Approximate values from a learned model for materials that may not exist:

Task: estimate the ML-r2SCAN+rVV10 with HSE06 band edges result for a zinc-on-potassium substitution in Ba$_2$K$_3$O$_6$Pa in C2/m (at the allowed chemical potentials that minimize its formation energy) (remark: further charges may be stable).
Answer: ΔH$_f$ (E$_F$ = E$_{VBM}$ + E$_g$/2) 0.9 eV

Q: What does ML-r2SCAN with HSE06 band edges give for an iron-on-titanium substitution in MgO$_{10}$P$_2$Ti$_2$ in P2$_1$/c (at the allowed chemical potentials that minimize its formation energy) (remark: further charges may be stable)?
A: The ΔH$_f$ (E$_F$ = E$_{VBM}$ + E$_g$/2) is 1.1 eV.

Q: What does ML-r2SCAN with HSE06 band edges give for a vanadium-on-zirconium substitution in CdNb$_2$O$_8$Zr in P2 (at the allowed chemical potentials that minimize its formation energy) (remark: further charges may be stable)?
A: The ΔH$_f$ (E$_F$ = E$_{VBM}$ + E$_g$/2) is 0.3 eV.

Q: What does ML-r2SCAN+rVV10 with HSE06 band edges give for Ca vacancy in CaHg2Sb2 in I41/amd (in the growth that favours it most) (remark: further charges may be stable)?
A: The ΔH$_f$ (E$_F$ = E$_{VBM}$ + E$_g$/2) is 0.7 eV.

Q: What does ML-r2SCAN+rVV10 with HSE06 band edges give for a fluorine-on-oxygen substitution in KO$_3$RbSn in C2/c (at the allowed chemical potentials that minimize its formation energy) (remark: further charges may be stable)?
A: The ΔH$_f$ (E$_F$ = E$_{VBM}$ + E$_g$/2) is 0.2 eV.

Task: estimate the ML-r2SCAN+rVV10 with HSE06 band edges result for a sulfur-on-selenium substitution in FrSe$_3$Sn in P$\bar{1}$ (at the allowed chemical potentials that minimize its formation energy) (remark: further charges may be stable).
Answer: ΔH$_f$ (E$_F$ = E$_{VBM}$ + E$_g$/2) 0.0 eV

Q: What does ML-r2SCAN+rVV10 with HSE06 band edges give for Li on Be's site in Zn2Be3Te5 in Cmc21 (in the growth that favours it most) (remark: further charges may be stable)?
A: The ΔH$_f$ (E$_F$ = E$_{VBM}$ + E$_g$/2) is -0.4 eV.

Task: estimate the ML-r2SCAN+rVV10 with HSE06 band edges result for a silicon-site vacancy in BaGd$_2$S$_8$Si$_2$ in Cc (at the allowed chemical potentials that minimize its formation energy) (remark: further charges may be stable).
Answer: ΔH$_f$ (E$_F$ = E$_{VBM}$ + E$_g$/2) 1.6 eV

Task: estimate the ML-r2SCAN with HSE06 band edges result for a molybdenum-site vacancy in MoO$_7$Te$_2$ in Pmn2$_1$ (at the allowed chemical potentials that minimize its formation energy) (remark: further charges may be stable).
Answer: ΔH$_f$ (E$_F$ = E$_{VBM}$ + E$_g$/2) 4.8 eV

Q: What does ML-r2SCAN+rVV10 with HSE06 band edges give for a sulfur-on-oxygen substitution in O$_4$PSb in P2$_1$/m (at the allowed chemical potentials that minimize its formation energy) (remark: further charges may be stable)?
A: The ΔH$_f$ (E$_F$ = E$_{VBM}$ + E$_g$/2) is 0.9 eV.

Q: What does ML-r2SCAN+rVV10 with HSE06 band edges give for a lanthanum-on-scandium substitution in InSb$_4$ScSr$_3$ in Ibam (at the allowed chemical potentials that minimize its formation energy) (remark: further charges may be stable)?
A: The ΔH$_f$ (E$_F$ = E$_{VBM}$ + E$_g$/2) is 0.8 eV.

Q: What does ML-r2SCAN with HSE06 band edges give for a titanium-on-germanium substitution in GeHf$_3$O$_8$ in P$\bar{4}$3m (at the allowed chemical potentials that minimize its formation energy) (remark: further charges may be stable)?
A: The ΔH$_f$ (E$_F$ = E$_{VBM}$ + E$_g$/2) is 0.2 eV.

Q: What does ML-r2SCAN+rVV10 with HSE06 band edges give for F on Te's site in Zn2HgSiTe3Se in Cm (in the growth that favours it most) (remark: further charges may be stable)?
A: The ΔH$_f$ (E$_F$ = E$_{VBM}$ + E$_g$/2) is 1.4 eV.

Task: estimate the ML-r2SCAN+rVV10 with HSE06 band edges result for Y on Se's site in KYMg2Se4 in P-3m1 (in the growth that favours it most) (remark: further charges may be stable).
Answer: ΔH$_f$ (E$_F$ = E$_{VBM}$ + E$_g$/2) 2.4 eV

Q: What does ML-r2SCAN+rVV10 with HSE06 band edges give for interstitial hydrogen in Al$_4$InP$_5$ in Imm2 (at the allowed chemical potentials that minimize its formation energy) (remark: further charges may be stable)?
A: The ΔH$_f$ (E$_F$ = E$_{VBM}$ + E$_g$/2) is 1.9 eV.

Q: What does ML-r2SCAN with HSE06 band edges give for a cadmium-on-yttrium substitution in Ba$_3$O$_6$Y$_2$ in I4/mmm (at the allowed chemical potentials that minimize its formation energy) (remark: further charges may be stable)?
A: The ΔH$_f$ (E$_F$ = E$_{VBM}$ + E$_g$/2) is -0.1 eV.